Neural-network predictions (not calculations)

formula; symmetry; functional; CBM effective mass [m_e]
CsRbMgH4; Cmcm; ML-r2SCAN; 0.56
Cu2TlSiSeS3; Cm; ML-r2SCAN; 0.51
orthorhombic SrCuScTe₃; Pnma, orthorhombic; ML-r2SCAN; 0.67
Na4MgTeO6; P-1; ML-r²SCAN+U; 0.45
trigonal SrRuMoO₆; P312, trigonal; ML-r2SCAN; 6.3
Na2SrMg(PO4)2; C2/c; ML-r2SCAN; 0.47
monoclinic MgAlGaTe₃; P2₁, monoclinic; ML-HSE06 with spin-orbit coupling where it matters, over all directions; 0.49
monoclinic Li₂Np₂Cr₂Br₂O₁₁; C2/m, monoclinic; ML-r²SCAN+rVV10; 5.1
tetragonal Ag₂BeSiTe₄; I4̄2m, tetragonal; ML-HSE06 + spin-orbit coupling; 0.273
monoclinic Na₂Sr₃P₄; P2₁/c, monoclinic; ML-r²SCAN+rVV10; 0.91
orthorhombic LaPSe; Pnma, orthorhombic; ML-r2SCAN; 0.38
monoclinic C₁₇H₁₇NO₂S; P2₁, monoclinic; ML-r²SCAN+rVV10; 6.9
orthorhombic Cs₂UO₄; Pnma, orthorhombic; ML-r2SCAN; 26.0
orthorhombic TiGe₂O₆; Pbcn, orthorhombic; ML-r2SCAN; 1.68
hexagonal K₁₀RbAg₂Sn₂Cl₁₉; P6̄c2, hexagonal; ML-r²SCAN+rVV10; 2.9
orthorhombic KNa₂CuBr₄; Cmcm, orthorhombic; ML-r²SCAN+rVV10; 0.35
triclinic C₉H₁₉TeO₇; P1, triclinic; ML-r²SCAN+rVV10; 11.1
Ba2AuSb; Fm-3m; ML-r²SCAN+rVV10; 0.207
orthorhombic Fe₂SBr₂; Ibam, orthorhombic; ML-r²SCAN+rVV10; 5.3
triclinic HfIn₃ReI₃Br₇; P1, triclinic; ML-r²SCAN+rVV10; 5.3
Ra2NbNiO6; Cm; ML-r²SCAN+U; 1.93
monoclinic MnAl₂(VO₄)₃; C2/c, monoclinic; ML-r²SCAN+U; 11.9
trigonal MnCoIO₆; P3̄1c, trigonal; ML-r2SCAN; 0.77
hexagonal MnZnNi₂Mo₂F₁₄; P6̄2m, hexagonal; ML-r²SCAN+U; 9.5